At the ML-r2SCAN level, Mg3B7PO12 [P4/nmm] shows a compression modulus of 191 GPa.
At the ML-r2SCAN level, P2PrRu2 [I4/mmm, tetragonal] shows a compression modulus of 124 GPa.
According to ML-r²SCAN+rVV10, Ca3Se8Y3 [Cmmm, orthorhombic] has a compression modulus of 49.6 GPa.
At the ML-r²SCAN+rVV10 level, BaMg5Bi4 [P-3m1] shows a compression modulus of 38.3 GPa.
According to ML-r2SCAN, CTa2Zr [I4/mmm, tetragonal] has a compression modulus of 202 GPa.
According to ML-r2SCAN, Hf2Re3Ti [P4_332, cubic] has a compression modulus of 235 GPa.
According to ML-r2SCAN, BaYPd2P2 [P-3m1] has a compression modulus of 92 GPa.
At the ML-r²SCAN+rVV10 level, K2NbO8Rb [I-42m, tetragonal] shows a compression modulus of 38.4 GPa.
At the ML-r2SCAN level, Co5MoRuTi [P4/mmm, tetragonal] shows a compression modulus of 211 GPa.
According to ML-r²SCAN+rVV10, F4Zr [I-43m, cubic] has a compression modulus of 107 GPa.
According to ML-r2SCAN, NbCoPt2 [Pmm2] has a compression modulus of 236 GPa.
According to ML-r²SCAN+rVV10, AsCa4PSb2Zn2 [P-1, triclinic] has a compression modulus of 47.1 GPa.
At the ML-r2SCAN level, CsNaTe5 [Cm, monoclinic] shows a compression modulus of 13.9 GPa.
At the ML-r2SCAN level, As4Pd4TiZr2 [Pm, monoclinic] shows a compression modulus of 135 GPa.
According to ML-r2SCAN, LaMg5 [P6/mmm, hexagonal] has a compression modulus of 39.2 GPa.
At the ML-r2SCAN level, Zr2Ru [I-42d] shows a compression modulus of 134 GPa.
At the ML-r2SCAN level, GaO6Sc3 [R-3, rhombohedral] shows a compression modulus of 192 GPa.
According to ML-r2SCAN, Hf2C [P-3m1] has a compression modulus of 146 GPa.
At the ML-r2SCAN level, Cr7La7Mo6N21 [Imm2, orthorhombic] shows a compression modulus of 193 GPa.
At the ML-PBEsol level, B2Mg2ScY [P-4m2, tetragonal] shows a compression modulus of 66 GPa.
At the ML-r2SCAN level, Lu2O4Zn [P-3m1, trigonal] shows a compression modulus of 145 GPa.
At the ML-r2SCAN level, B4IrTi3 [Pmmm, orthorhombic] shows a compression modulus of 256 GPa.
According to ML-r2SCAN, IrNi3O5 [Pca2_1, orthorhombic] has a compression modulus of 199 GPa.
At the ML-r2SCAN level, NbOSn2 [Pm, monoclinic] shows a compression modulus of 70 GPa.
At the ML-r2SCAN level, P3Re2 [Fmmm, orthorhombic] shows a compression modulus of 213 GPa.
According to ML-r2SCAN, Ge5Ta3 [P-4n2, tetragonal] has a compression modulus of 167 GPa.
At the ML-r2SCAN level, Mg2ScTl2Fe2Tc [P63/mmc] shows a compression modulus of 84 GPa.
At the ML-r2SCAN level, TaNiAs [Pnma] shows a compression modulus of 213 GPa.
At the ML-r²SCAN+U level, As2In2La2O4S5 [P1, triclinic] shows a compression modulus of 43.9 GPa.
At the ML-r2SCAN level, IrPd3Rh2Ti3Zn3 [I-4m2, tetragonal] shows a compression modulus of 197 GPa.
According to ML-r²SCAN+rVV10, La2Sn2O5 [P-1] has a compression modulus of 53 GPa.
At the ML-r2SCAN level, C8La6Li [Fm-3m, cubic] shows a compression modulus of 79 GPa.